1. RaMo3O10 [P21/c]: ML-r²SCAN shifted to the HSE06 gap predicted E_onset − E_g 0.176 eV